Zr4Sb4PdPt3 (space group P4/m)
functional: ML-DFT-r2SCAN
vibrational free energy F_vib at T = 200 K: -1.5 meV per atom

Pt2ZrSn (space group Fm-3m)
functional: ML-DFT-r2SCAN
vibrational free energy F_vib at T = 200 K: -22.9 meV per atom